ML-r²SCAN gives LiIO4 (space group I41/a) an I_IR of the strongest band of 722 km/mol.

ML-r²SCAN+U and HSE06 predicts that TaCr2O6 (space group P1) has an I_IR of the strongest band of 1674 km/mol.